Output of a DFT surrogate for possibly hypothetical materials:

Crystal & Symmetry & Case & Theory & Remark & Result \\
\hline
VIr₃ on top of ZnO (10-10) & - & - & ML-r2SCAN with HSE06 band edges & this method failed a lab check & Schottky barrier to the conduction band -0.06 eV \\
triclinic PtN₂O₇ & P-1 & - & ML-r2SCAN+rVV10 & - & valence-band hole effective mass 4.9 m0 \\
amorphous Ge37As41Te22 & - & - & ML-DFT-r2SCAN & a learned potential made the glass & static dielectric constant 23.4 \\
orthorhombic Ag₂HgSiS₄ & Pmn2₁ & neutral v_Hg, Hg-rich & ML-DFT-r2SCAN & - & energy of formation 1.68 eV \\